# Predictions of a model fitted to DFT (not calculations)

Calculations on a missing Si atom (v_Si) in Sr12Si4S15O5 (space group Pmmm, no. 47) with ML-HSE06 hybrid DFT (remark: further charges may be stable) yield a (+/0) donor level above the valence band of 1.2 eV. Calculations on Pna21 MgGeN2(010) on I4/m Ga2Te5(101) with ML-r2SCAN+rVV10 with HSE06 band edges yield a hole barrier from MgGeN2 into Ga2Te5 of -1.5 eV. Calculations on CsInSe2 (space group I4/mcm, no. 140) with ML-r2SCAN+rVV10 yield a hole effective mass m_h* of 1.3 m₀. With ML-r2SCAN meta-GGA, we obtain for a (120)-oriented Co2CuGe3 surface (space group Pmc21, no. 26) a WF of 4.6 eV.